Estimated by a model fitted to DFT

ML-HSE06 gives an extra Be atom between lattice sites adjacent to the Be_i defect in baddeleyite-type HfO2 a binding energy (positive if they attract) (between neutral defects) of 0.71 eV.
ML-estimated HSE06 predicts that interstitial Li next to interstitial O in low quartz (SiO2) has an energy gain upon Li_i(+1) + O_i(-2) → Li_i–O_i(-1) of 3.05 eV.
ML-HSE06 gives a complex of Te on the O site and a K atom at an interstitial site in monoclinic ZrO2 a binding energy (positive if they attract) (Te_O(+2) + K_i(+1) → Te_O–K_i(+3)) of 0.04 eV.
ML-HSE06 predicts that a C atom occupying a Ga site next to a Fe_i interstitial in wurtzite GaN has an energy lowering upon pairing, C_Ga(+1) + Fe_i(+1) → C_Ga–Fe_i(+2) of 0.83 eV.